1. glassy Ge19Se28Sn53: ML-r2SCAN+rVV10 (remark: a learned potential made the glass) formation energy -0.04 eV/atom
2. glassy Se10Sn65Te25: ML-r2SCAN+rVV10 (remark: a learned potential made the glass) formation energy -0.04 eV/atom
3. glassy Al0.33B0.32Si0.27Ca0.08OxNy (N/(N+O) = 0.3): ML-r2SCAN+rVV10 (remark: a learned potential made the glass) formation energy -2.36 eV/atom
4. glassy Lu0.71Hf0.29O1.645: ML-r2SCAN+rVV10 (remark: a learned potential made the glass) formation energy -3.73 eV/atom